Formula; Space group; Case; Theory; Solution energy referenced to the solute's elemental chemical potential [eV]
Cu; -; dilute W impurity; ML-r2SCAN; 2.6
Rh; P6₃/mmc; dilute Cu impurity; ML-r2SCAN; 0.3
Pt; -; dilute Se impurity; ML-r2SCAN; 1.4
Ir; Fm3̄m; dilute Zn impurity; ML-r2SCAN; -0.2
Hf; Pm3̄n; dilute Pt impurity; ML-r2SCAN; -1.7
In; I4/mmm; dilute Pd solute; ML-r2SCAN; -0.5
Mo; -; dilute Cr impurity; ML-r2SCAN; 0.2
Ru; P6₃/mmc; dilute Se impurity; ML-r2SCAN; 1.9
La; P6₃/mmc; dilute S impurity; ML-r2SCAN; -2.7
Zr; P63/mmc; dilute Se solute; ML-r2SCAN; -1.2
beta-W; -; dilute Si impurity; ML-r2SCAN; 0.2